Machine-learning estimates, not calculations

Compound & Method & Remark & Result \\
\hline
LaZn5(11-21) [P6/mmm] deposited on Ca2V2O7(001) [P-1] & surrogate r²SCAN+rVV10 & this method failed a lab check: work of separation & work per unit area to separate the interface into two free surfaces 1.3 J m⁻² \\
Zr(0001)/Sr-terminated SrMoO3(001) (cubic perovskite type) interface & surrogate r²SCAN+rVV10 & this method has passed no lab check, and failed one on pairs that react & reversible work per unit area to separate the interface into two free surfaces 1.9 J m⁻² \\